Estimated by a model fitted to DFT

## h-boron nitride (P6₃/mmc), complex of B-site Ti and N-site F (Ti_B–F_N)
estimated DFT-HSE06 results
remark: shallow levels aren't counted
triple donor level (3+/2+) above Ev: 0.67 eV